# Output of a DFT surrogate for materials that may not exist (not simulated directly)

1. NbIn<sub>2</sub>GaCo<sub>2</sub>Se<sub>2</sub> (P6<sub>3</sub>/mmc): ML-DFT-r2SCAN reflectivity at 450 nm 45 %
2. Hf<sub>3</sub>N<sub>2</sub>S (P6<sub>3</sub>/mmc): ML-DFT-r2SCAN reflectivity at 450 nm 67 %